Estimated by a model fitted to DFT

crystal & method & remark & work of separation [J/m²] \\
\hline
orthorhombic Ca3SiO(001) deposited on cubic AlP(110) & ML-r2SCAN+rVV10 & - & 1.21 \\
hexagonal Sr(10-11) deposited on hcp Os(0001) & ML-r2SCAN+rVV10 & - & 2.44 \\
fcc Ag(111) deposited on orthorhombic CaH2(100) & ML-r2SCAN+rVV10 & this method failed a lab check: work of separation & 1.02 \\
Hf(0001) deposited on Sc-terminated ScB2(11−21) (aluminium diboride type) & ML-r2SCAN+rVV10 & this method has passed no lab check, and failed one on pairs that react & 2.68 \\
R-3m PdCoO2(0001) on I4/mcm Mo5Si3(100) & ML-r2SCAN+rVV10 & - & 5.32 \\
δ-Ni2Si(101) deposited on orthorhombic GeS(100) & ML-r2SCAN+rVV10 & this method failed a lab check: work of separation & 1.59 \\
hexagonal Nb2GaC(0001) deposited on cubic ScPt3(110) & ML-r2SCAN+rVV10 & - & 5.51 \\
Pm-3m NdZn(110) on P-3m1 Ag2F(10-10) & ML-r2SCAN+rVV10 & - & 2.85 \\
α-Ti3SiC2(0001) deposited on 6H SiC(0001)A & ML-r2SCAN+rVV10 & this method failed a lab check: work of separation & 5.2 \\
bcc Nb(100) deposited on orthorhombic SiSe2(010) & ML-r2SCAN+rVV10 & this method failed a lab check: work of separation & 2.53 \\
orthorhombic YSi(010) deposited on trigonal Ti2O(0001) & ML-r2SCAN+rVV10 & - & 2.44 \\
tetragonal SrGa4(101) deposited on monoclinic ZnWO4(110) & ML-r2SCAN+rVV10 & this method failed a lab check: work of separation & 1.87 \\
NaTl-type LiGa(111) deposited on orthorhombic MgGeN2(010) & ML-r2SCAN+rVV10 & this method failed a lab check: work of separation & 1.45 \\
anti-ThCr2Si2-type Gd2BiO2(001) deposited on tetragonal Dy2O2Te(103) & ML-r2SCAN+rVV10 & this method failed a lab check: work of separation & 1.5 \\
orthorhombic Ag3Sn(100) deposited on D03 LaMg3(111) & ML-r2SCAN+rVV10 & - & 1.94 \\
Fd-3m YPt2(110) on Pnma YScO3(100) & ML-r2SCAN+rVV10 & this method failed a lab check: work of separation & 1.85 \\